Output of a DFT surrogate.

[ML-r²SCAN] Dy₄InGa₃O₁₂ [Ia3̄, #206]: bulk modulus B_0 = 177 GPa